Calculated results with some random noise added

Task: estimate the approximate HSE06 hybrid DFT result for S on O's site next to Ta on Hf's site in monoclinic HfO2 (P21/c) (remark: a level of S_O–Ta_Hf may be missing).
Answer: binding energy E_b ((S_O–Ta_Hf)^- formed from S_O^0 + Ta_Hf^-, positive means attraction) 0.28 eV

Task: estimate the approximate HSE06 hybrid DFT result for silicon-vacancy-assisted migration of silicon-site germanium in diamond-cubic Si (neutral charge state).
Answer: E_mig for 3D diffusion 0.55 eV

Task: estimate the approximate HSE06 hybrid DFT result for a C_Si-Si_C pair in 4H-SiC (P63mc).
Answer: binding energy E_b (neutral pair from neutral constituents, positive means attraction) 2.19 eV